Machine-learning estimates, not calculations

According to ML-predicted r2SCAN+rVV10, aluminum (111) with an YPd3 (111) overlayer has a work of separation per unit area of 3.36 J/m^2.

According to ML-predicted r2SCAN+rVV10, R-3m YOF(0001) on F-43m BAs(111)B has a work of separation per unit area of 0.38 J/m^2.